Task: estimate the ML-r2SCAN+rVV10 with HSE06 band edges result for a Fe substitutional on Ge in GeSe₂ in I4̄2d (in the growth environment that most promotes this defect) (remark: further charges may be stable).
Answer: formation energy with the Fermi level at midgap 0.49 eV